Estimates, from a fitted model

For each compound: ML-estimated φ [eV]; ML-estimated bulk modulus K [GPa]; ML-estimated thermal conductivity [W/(m K)]; ML-estimated highest optical phonon frequency [cm^-1]
Ba₂CoTe₃ is 3.8, 32, 0.81, 194
MnCo2S4 is 5.0, 100, 4.28, 387
Cs₂TeH₆ is 3.5, 9, 1.40, 1944
ZrC₀.₉₇Si₀.₀₃ is 4.0, 220, 31.6, 512
Os₀.₉₃Fe₀.₀₇ is 5.1, 400, 72, 235
Cs₂In₃S₆ is 4.3, 21, 1.02, 375
K2SeI6 (space group Fm-3m) is 5.2, 14, 0.501, 189
HoNb6 is 3.8, 140, 19.1, 226
MgB6 is 4.1, 170, 22.2, 1062
La0.07Sr0.93B6 is 3.0, 160, 21.1, 1249
Ta4.32Nb0.68Si3 is 4.4, 220, 18.0, 464
Hg(EuTe₂)₂ is 4.4, 36, 0.65, 156
Zn₀.₇₄Sn₁.₂₆N₂ (space group #186) is 4.6, 130, 19.9, 698
TiS₀.₁₆Se₁.₈₄ is 5.6, 41, 2.66, 333
Sm₀.₃₄Ca₀.₆₆B₆ is 2.8, 170, 24.8, 1191
MnBi0.8In1.2Te4 (space group R-3m) is 4.6, 32, 0.91, 172